| compound | theory | remark | VBO (first layer relative to the second layer) [eV] |
|---|---|---|---|
| interface of Al$_{0.25}$Ga$_{0.75}$As$_{0.25}$Sb$_{0.75}$ with InGaSb (In content 6.25%), (001) orientation, at the in-plane lattice constant of GaSb | ML-HSE06+SOC | this method failed a lab check | -0.17 |
| interface of CdSeTe (Te content 18.75%) with In$_{0.0625}$Al$_{0.8125}$Ga$_{0.125}$As$_{0.625}$Sb$_{0.375}$, (001) orientation, at the in-plane lattice constant of GaSb | ML-HSE06+SOC | this method failed a lab check | -0.71 |
| Al0.0625Ga0.9375As0.4375P0.5625/GaAs on AlAs0.6875P0.3125(001) | ML-HSE06+SOC | this method failed a lab check | -0.28 |
| interface of InGaSb (In content 6.25%) with AlPSb (Sb content 87.5%), (110) orientation, at the in-plane lattice constant of GaSb | ML-HSE06+SOC | this method failed a lab check | 0.55 |
| interface of In$_{0.875}$Al$_{0.0625}$Ga$_{0.0625}$Sb with AlSb, (001) orientation, at the in-plane lattice constant of In$_{0.9375}$Ga$_{0.0625}$Sb | ML-HSE06+SOC | this method failed a lab check | 0.19 |
| interface of In$_{0.6875}$Ga$_{0.3125}$As$_{0.3125}$P$_{0.6875}$ with Al$_{0.875}$Ga$_{0.125}$As$_{0.9375}$Sb$_{0.0625}$, (001) orientation, at the in-plane lattice constant of InP | ML-HSE06+SOC | this method failed a lab check | 0.00 |
| interface of GaAs with ZnS, (001) orientation, at the in-plane lattice constant of GaAs | ML-HSE06+SOC | this method failed a lab check | 1.35 |
| interface of Si with GeSn (Sn content 6.25%), (001) orientation, at the in-plane lattice constant of Si$_{0.75}$Ge$_{0.25}$ | ML-HSE06+SOC | this method failed a lab check | -1.08 |
| interface of Al$_{0.875}$Ga$_{0.125}$As$_{0.3125}$Sb$_{0.6875}$ with CdMgS (Cd content 25%), (001) orientation, at the in-plane lattice constant of GaAs | ML-HSE06+SOC | this method failed a lab check | 2.54 |
| interface of AlGaSb (Al content 87.5%) with InAlSb (In content 56.25%), (001) orientation, at the in-plane lattice constant of InAs | ML-HSE06+SOC | this method failed a lab check | -0.35 |
| interface of CdTe with GaSb, (110) orientation, at the in-plane lattice constant of MgSe$_{0.1875}$Te$_{0.8125}$ | ML-HSE06+SOC | this method failed a lab check | -0.72 |
| interface of AlGaN (Al content 50%) with In$_{0.125}$Al$_{0.4375}$Ga$_{0.4375}$N, (0001) orientation, at the in-plane lattice constant of GaN | ML-HSE06+SOC | this method failed a lab check | -0.18 |
| interface of AlGaAs (Al content 75%) with GaAsP (P content 37.5%), (001) orientation, at the in-plane lattice constant of GaAs | ML-HSE06+SOC | this method failed a lab check | -0.33 |
| interface of SiGe (Ge content 56.25%) with SiGe (Ge content 96.875%), (110) orientation, at the in-plane lattice constant of Si$_{0.5}$Ge$_{0.5}$ | ML-HSE06+SOC | this method failed a lab check | -0.43 |
| interface of In$_{0.3125}$Al$_{0.6875}$As$_{0.9375}$P$_{0.0625}$ with InP, (110) orientation, at the in-plane lattice constant of GaSb | ML-HSE06+SOC | this method failed a lab check | 0.16 |
| interface of InGaAs (In content 62.5%) with InAs, (110) orientation, at the in-plane lattice constant of InP | ML-HSE06+SOC | this method failed a lab check | -0.15 |